According to ML-HSE06, Rb2WO4 (C2/c, No. 15) has an estimated bandgap energy of 6.18 eV.

At the ML-HSE06 level, NiZrF7 (P2/c) shows an estimated bandgap energy of 3.10 eV.